All values below are estimates from a machine-learned model of what the named method would give, not calculations or measurements. Some random noise has been added.

Method: ML-predicted r2SCAN; property: segregation energy (final minus initial energy as the dopant leaves the semiconductor interior for the best interface site); structure: amorphous Sn0.6Zn0.4O1.6 on Si(001) with one Zr atom in an interstitial position at the interface (remark: an idealized interface; a learned potential made the glass); value: about -3.6 eV.
Going by ML-predicted r2SCAN, the separation energy per unit area (after relaxation, impurity kept on the side that minimizes the energy) for Ag(001) on Si-ended A15-type V3Si(111) with 7.9e14 P atoms per square centimetre where the two meet (remark: not checked against measurements) should be about 0.90 J/m².
Question: For the Ru(0001)/anti-CdI2-type Ta2C(01-12) boundary decorated with 9.9 atoms/nm² of Zr (remark: not checked against measurements), what is the work of separation (relaxed, with the impurity staying on whichever surface gives the lower energy) in ML-predicted r2SCAN? Answer: 3.67 J/m².
Going by ML-predicted HSE06, the neutral-pair binding energy for a defect pair in Si with Fe on a host lattice site next to a substitutional La atom should be 2.3 eV.
In ML-predicted HSE06, the defect-pair binding energy associated with a complex of a single Zr atom replacing Si and Sb at a site normally held by Si at nearest-neighbour separation in SiGe, ordered as zinc blende (the real alloy is random) (remark: all defects neutral) is 0.27 eV.
For reference, the ML-predicted r2SCAN best-site segregation energy for Ru at an interstitial site sitting between the IrGe film and the Ge(110) surface (remark: an idealized interface) is -2.3 eV.
The ML-predicted HSE06 pairing energy (isolated neutral defects minus neutral pair, positive if bound) for the first-neighbour pair formed by the Na_i defect and substitutional Pt on the B site in BAs (F-43m) is 0.5 eV.
Q: What is the ML-predicted r2SCAN work of separation after relaxation for the Rh(001)/orthorhombic perovskite-type CaTiO3(100) interface after the addition of S at 9.8 atoms per nm² (remark: not checked against measurements)? A: 0.3 J/m².
For LiAlO2(100) (γ-LiAlO2 structure) coated with CoAl(110), with 3.1e14 Mn atoms per square centimetre at the boundary (remark: not checked against measurements), the ML-predicted r2SCAN interfacial work of separation (both surfaces relaxed, impurity retained by the one that binds it more strongly) is 0.41 J/m².
The ML-predicted HSE06 binding energy (separated minus paired, all defects neutral) for a defect pair in BN (F-43m) with Ti substituting for B next to interstitial S is 4.2 eV.
Question: For an overlayer of Ir(111) on MoB2(01-12) (rhombohedral MoB2 structure) with Cl impurities at 2.3e14 cm⁻² at the buried interface (remark: this method has passed no lab check, and failed one on pairs that react), what is the relaxed interfacial work of separation in ML-predicted r2SCAN+rVV10? Answer: 2.0 J/m2.
For a system consisting of Sb(0001) bonded to Sc2O3(110) (bixbyite structure) with 1.2e15 H atoms per square centimetre in between (remark: not checked against measurements), the ML-predicted r2SCAN relaxed work of separation (impurity left on the energetically preferred surface) is about 0.1 J/m².
According to ML-predicted r2SCAN+rVV10, the relaxed work of adhesion for the Ir(001)/rutile-type IrO2(101) boundary decorated with 2.7 atoms of Cl per square nanometre (remark: this method has passed no lab check, and failed one on pairs that react) equals 1.8 J/m².
The ML-predicted r2SCAN number for the interfacial dopant segregation energy of the vanadium interstitial at the interface between La and SiGe(110) (remark: an idealized interface) is about -1.98 eV.
With the ML-predicted HSE06 functional, the association energy (energy released on pairing, with all species neutral) for a single Pd atom replacing Si and the P-on-Si substitution side by side in SiGe, ordered as zinc blende (the real alloy is random) works out to 1.2 eV.
The table lists the ML-predicted HSE06 pairwise binding energy for a substitutional Br atom as a nearest neighbour of Bi on a host lattice site in Si (Fd-3m) (remark: all defects neutral) as 1.3 eV.
